Estimates only: a machine-learned model predicted what each named method would give, and no value below is a calculation or measurement. Some random noise has been added.

For a system consisting of a substitutional Te atom located at the Ge(110)/Ta boundary (remark: an idealized interface), the ML-r2SCAN energy of segregation (dopant at the optimal interface site minus dopant in the semiconductor) is -3.0 eV.
With the ML-r2SCAN functional, the best-site segregation energy (interface minus semiconductor interior) for the Au_i defect at the interface that Si(110) forms with TaNi2Ga (remark: an idealized interface) works out to about -3.2 eV.
The ML-r2SCAN segregation energy (minimum dopant energy over interface sites minus its energy within the semiconductor) for In on the Si sublattice at the interface that SiGe(110) forms with LaGe (relaxed from COD 7222537) (remark: an idealized interface) is about -1.2 eV.
This section concerns the Co interstitial at the interface of SiGe(110) with an overlayer of Ga (remark: an idealized interface), whose energy of segregation (dopant at the optimal interface site minus dopant in the semiconductor) in ML-r2SCAN is -2.6 eV.
For the AgZn/Si(111) heterointerface hosting As occupying one Si site (remark: an idealized interface), we find the ML-r2SCAN segregation energy per dopant atom to be -0.87 eV.
Using ML-r2SCAN, we find that the interfacial segregation energy (energy at the preferred interface site, taking the semiconductor interior as zero) for the Cl interstitial at the Gd (hcp)/SiGe(001) interface (remark: an idealized interface) is -7.12 eV.
